Surrogate-model predictions

B1 MgO, La replacing a Mg atom paired with a Fe interstitial
functional: estimated HSE06
binding energy of the complex formed via La_Mg(+1) + Fe_i(+1) → La_Mg–Fe_i(+2): -0.41 eV

α-quartz SiO2, Li_Si-Sn_Si pair
functional: ML-predicted HSE06
neutral-state association energy: 1.13 eV